Estimates, from a fitted model

ML-estimated index n:
Cu2MgSb2(H2O5)2 1.87
Li2SiCl6 1.66
MnCCl6 1.71
SrBeGe2O6 1.74
Cr2LaO8Rb 1.94
Ba4C2O4F5 1.61
Sm3Tm5O12 1.97
BaHfSi6O15 1.62
Li1.2Zn0.8TeO3 1.90
RbTiVO5 2.04
F6K2LiZr 1.37
ZrS0.6Se1.4 3.57
YbMn3S12 2.69
trigonal Ta2PbO6 (No. 162) 2.34
B2Ca0.147Fe0.01Mn0.833O6Sc0.04Sn0.97 1.82
CaZnCO3F2 1.61
CsAlSnO4 1.67
cubic NaTl2WF6 (No. 225) 1.74
N2H8SnF6 1.44
K2Fe2Se3O12 1.80
BaMnSiO4 1.73
Fe1.05Mn0.01Ge0.576Si0.384H6O6 1.67
Sr3N0.92O0.06Sb0.95Re0.05 3.01
CaEuTiS3O13 1.73
BaZrMn3O9 2.31
Sr0.8Ca0.2N 2.29
Ba2InSbN4 2.55
Fe2SiO5 2.14
Rb3NiBr5 1.69
Na2S(CO3)2 1.51
Si0.6Ge1.4CO4 1.64
Cu5Ge2S7 2.51